Surrogate-model predictions

When C on O's site next to interstitial H in theta-Al2O3 [C2/m] is calculated with ML-predicted HSE06 (remark: shallow levels aren't counted), the trap level E_t − E_v (5+/3+) is 0.76 eV.
When the C-Ca pair (C_Hf–Ca_Hf) in baddeleyite-type HfO2 is calculated with ML-predicted HSE06 (remark: shallow levels aren't counted), the trap depth E_c − E_t (2−/4−) is 1.01 eV.
When the Si-Cl pair (Si_Ga–Cl_i) in zinc-blende GaAs is calculated with ML-HSE06, the E_b for Si_Ga^• + Cl_i′ → (Si_Ga-Cl_i)^× (isolated defects minus complex) is 0.62 eV.
When S on C's site next to Ti on C's site in 4H-SiC [P63mc] is calculated with surrogate HSE06 (remark: shallow levels aren't counted), the trap level E_t − E_v (+/0) is 2.81 eV.
When the C-O pair (C_Si–O_Si) in zinc-blende Si0.5Ge0.5 [F-43m, #216] (chemically ordered alloy) is calculated with ML-estimated HSE06 (remark: shallow levels aren't counted), the acceptor ionization energy (0/−) is 0.97 eV.
We ran ML-estimated HSE06 on Bi on C's site next to interstitial H in C [Fd-3m] and found that its E_b for neutral pair from neutral constituents (isolated defects minus complex) is 2.04 eV.
We ran ML-estimated HSE06 on Ga migration by the interstitial mechanism in Si3N4 [P63/m] (β-phase, charge +3) and found that its migration barrier is 0.12 eV.
We ran ML-predicted r2SCAN on Au_i migration in orthorhombic YF3 [Pnma, #62] (charge state +3) and found that its migration barrier is 1.94 eV.